Properties predicted by machine learning for known or invented materials (not first-principles results).

Within ML-r2SCAN+rVV10, Ba6Sr2CaSc3P8 [No. 160] is found to have a plasma frequency of 0.99 eV.
Ba4Y2Ga2Te5Se5 [No. 15] was studied in ML-hybrid DFT (HSE06), where its formation energy equals -1.73 eV/atom.
Within ML-HSE06 + spin-orbit coupling, InP0.8125Sb0.1875/In0.8125Al0.1875P on InP(001) (remark: this method failed a lab check) is found to have an electron barrier from the first layer into the second of 0.34 eV.
MgBe4Te2W2Se7 [P3m1] was studied in ML-r2SCAN+rVV10, quasi-harmonic to first order, where its mean linear thermal expansion at 300 K by r2SCAN equals 7.2 10⁻⁶/K.
An isolated Ga impurity in A15 wolfram was studied in ML-DFT (r2SCAN), where its heat of solution from its element equals 0.50 eV.
SrZn2KF8 [No. 10] was studied in ML-DFT (r2SCAN), where its formation energy equals -2.85 eV/atom.
Within ML-DFT (r2SCAN), a-B53Mo43Si4 (remark: a learned potential made the glass) is found to have a formation energy of -0.11 eV/atom.
Within ML-r2SCAN+rVV10, the BaBiBS4 (10-1) surface [No. 12] is found to have an ionization energy of 5.49 eV.